Mo4W3Ta [Immm]
functional: ML-DFT (r2SCAN)
estimated electronic band gap: 0.00 eV

MgK3CsBr6 [R-3c]
functional: ML-DFT (r2SCAN)
estimated electronic band gap: 4.77 eV

Al4Pd3Y2Si [P-4m2]
functional: ML-DFT (r2SCAN)
estimated electronic band gap: 0.00 eV

Li5As5Se4S6 [Pmna]
functional: ML-r2SCAN+rVV10
estimated electronic band gap: 1.35 eV

C6H8ICuN2 [C2/c]
functional: ML-r2SCAN+rVV10
estimated electronic band gap: 1.58 eV

Li2Si3Ge [Pmmn]
functional: ML-r2SCAN+rVV10
estimated electronic band gap: 0.09 eV

RuIrGe2 [Fm-3m]
functional: ML-DFT (r2SCAN)
estimated electronic band gap: 0.00 eV

Cs4AgMgHF9 [Pmmm]
functional: ML-r2SCAN+U+rVV10
estimated electronic band gap: 0.79 eV